Throughout this document, values are a machine-learned model's estimates of what the named functional would produce, not calculations or measurements. Some random noise has been added.

For interstitial N at the ZrAg/Si(001) interface (remark: an idealized interface), the surrogate r2SCAN segregation energy (minimum dopant energy over interface sites minus its energy within the semiconductor) is -2.9 eV.
Going by surrogate r2SCAN, the best-site segregation energy for one Zn atom in place of a host Si atom at the boundary between Si(001) and a film of Re (remark: an idealized interface) should be -1.9 eV.
Evaluating the interface segregation energy (referenced to the dopant inside the semiconductor, negative if the best interface site attracts it) for an interface between VN (rock salt) and Si(110) containing an extra Pd atom between lattice sites (remark: an idealized interface) with surrogate r2SCAN gives about -0.9 eV.
Here the interface segregation energy (lowest-energy interface site minus semiconductor bulk site) for the Cu interstitial sitting between the Hf5Si3 (Mn5Si3 type) film and the Si(111) surface (remark: an idealized interface) is given by surrogate r2SCAN as -1.6 eV.
For a system consisting of substitutional P at the Si(110) face beneath a layer of EuSi2 (remark: an idealized interface), the surrogate r2SCAN segregation energy (best interface site versus semiconductor bulk, negative values favour pile-up) is -1.80 eV.
Surrogate r2SCAN | Y (hcp) on SiGe(001) with Ga on a host lattice site at the interface (remark: an idealized interface) | interface segregation energy | -0.8 eV
With surrogate r2SCAN, the interfacial segregation energy (energy at the preferred interface site, taking the semiconductor interior as zero) for amorphous Y0.8Sr0.2O1.4 on Si(001) with the Mg-on-Si substitution at the interface (remark: an idealized interface; a learned potential made the glass) is about -1.3 eV.
In this work, the best-site segregation energy for Ni at an interstitial site where NiSi meets Ge(111) (remark: an idealized interface) at the surrogate r2SCAN level is about -1.38 eV.
Our surrogate r2SCAN estimate of the segregation energy (best interface site versus semiconductor bulk, negative values favour pile-up) for H at an interstitial site at the junction of Yb3Si5 and SiGe(001) (remark: an idealized interface) is -1.0 eV.
For the Au_i defect sitting between the Nb5Si3 film and the Ge(111) surface (remark: an idealized interface), we find the surrogate r2SCAN segregation energy (dopant energy at the best interface site minus that inside the semiconductor) to be -2.4 eV.
Here the dopant segregation energy (positive if the dopant prefers the semiconductor interior to every interface site) for a substitutional B atom in the interfacial region of ZrRu/Ge(111) (remark: an idealized interface) is given by surrogate r2SCAN as -0.3 eV.
